La4AlN2Bi (P-6m2) was studied in ML-r2SCAN, where its elastic stiffness constant C13 equals 42 GPa.
Within ML-r2SCAN, Y3TiO6 (R-3) is found to have an elastic stiffness constant C13 of 114 GPa.